Task: estimate the ML-r²SCAN+rVV10 result for a-La-Al-Zr-O (cation ratio La:Al:Zr = 69:24:7) (remark: a learned potential made the glass).
Answer: density 5.64 g/cm³

Q: What does ML-r²SCAN+rVV10 give for amorphous Zr34Ta33Ti24Lu9 oxide (remark: a learned potential made the glass)?
A: The density is 6.39 g/cm³.

Q: What does ML-DFT-r2SCAN give for platinum-zirconium-boron amorphous alloy (72 at.% Pt, 13 at.% Zr and 15 at.% B) (remark: a learned potential made the glass)?
A: The density is 14.23 g/cm³.

Q: What does ML-r²SCAN+rVV10 give for amorphous Zn87Si7S4Sn2 oxide (remark: a learned potential made the glass)?
A: The density is 5.18 g/cm³.

Task: estimate the ML-r²SCAN+rVV10 result for a-Si-Hf-Al-O (cation ratio Si:Hf:Al = 46:45:9) (remark: a learned potential made the glass).
Answer: density 5.38 g/cm³

Task: estimate the ML-r²SCAN+rVV10 result for amorphous Al70Ba14Si12Lu4 oxide (remark: a learned potential made the glass).
Answer: density 3.67 g/cm³

Q: What does ML-r²SCAN+rVV10 give for a-Zr22Si5.3Al5Hf3.2O56.1N8.4 (remark: a learned potential made the glass)?
A: The density is 5.23 g/cm³.

Task: estimate the ML-DFT-r2SCAN result for molybdenum-tantalum amorphous alloy (72 at.% Mo and 28 at.% Ta) (remark: a learned potential made the glass).
Answer: density 11.91 g/cm³

Task: estimate the ML-r²SCAN+rVV10 result for amorphous Hf85Mg15 oxynitride with 41% N (remark: a learned potential made the glass).
Answer: density 9.29 g/cm³

Q: What does ML-r²SCAN+rVV10 give for a-Ca-Si-O (cation ratio Ca:Si = 60:40) (remark: a learned potential made the glass)?
A: The density is 2.89 g/cm³.

Task: estimate the ML-r²SCAN+rVV10 result for a-Al-Ta-Hf-O (cation ratio Al:Ta:Hf = 47:40:13) (remark: a learned potential made the glass).
Answer: density 6.35 g/cm³

Task: estimate the ML-r²SCAN+rVV10 result for a-La29.3Si9.6Mg4.8O33.2N23.1 (remark: a learned potential made the glass).
Answer: density 5.56 g/cm³

Task: estimate the ML-r²SCAN+rVV10 result for amorphous Ta-doped SiO2 (19 cation % Ta) (remark: a learned potential made the glass).
Answer: density 3.25 g/cm³

Task: estimate the ML-r²SCAN+rVV10 result for a-Pb-Te-Ge-O (cation ratio Pb:Te:Ge = 49:30:21) (remark: a learned potential made the glass).
Answer: density 6.74 g/cm³

Task: estimate the ML-r²SCAN+rVV10 result for a-(Si0.61Hf0.2Sn0.19)O2 (remark: a learned potential made the glass).
Answer: density 4.21 g/cm³

Q: What does ML-r²SCAN+rVV10 give for amorphous Sr/Ca-doped Al2O3 (11 cation % Sr and 8 cation % Ca) (remark: a learned potential made the glass)?
A: The density is 3.23 g/cm³.

Task: estimate the ML-r²SCAN+rVV10 result for amorphous hafnium-antimony-tellurium-sulfur (51 at.% Hf, 5 at.% Sb, 37 at.% Te and 7 at.% S) (remark: a learned potential made the glass).
Answer: density 9.87 g/cm³

Task: estimate the ML-r²SCAN+rVV10 result for a-Ti-La-Bi-O (cation ratio Ti:La:Bi = 50:31:19) (remark: a learned potential made the glass).
Answer: density 5.87 g/cm³

Task: estimate the ML-r²SCAN+rVV10 result for amorphous niobium-germanium-tellurium (20 at.% Nb, 24 at.% Ge and 56 at.% Te) (remark: a learned potential made the glass).
Answer: density 5.56 g/cm³

Task: estimate the ML-r²SCAN+rVV10 result for a-Ta26.7Sc4.3O60.7N8.3 (remark: a learned potential made the glass).
Answer: density 7.63 g/cm³

Q: What does ML-r²SCAN+rVV10 give for amorphous B61Al21Ca18 oxide (remark: a learned potential made the glass)?
A: The density is 2.43 g/cm³.

Task: estimate the ML-r²SCAN+rVV10 result for amorphous silver-germanium-tellurium (16 at.% Ag, 40 at.% Ge and 44 at.% Te) (remark: a learned potential made the glass).
Answer: density 6.08 g/cm³

Task: estimate the ML-r²SCAN+rVV10 result for amorphous Sr49Nb42Ta9 oxide (remark: a learned potential made the glass).
Answer: density 4.89 g/cm³

Task: estimate the ML-r²SCAN+rVV10 result for amorphous La44Si43Zr13 oxide (remark: a learned potential made the glass).
Answer: density 4.76 g/cm³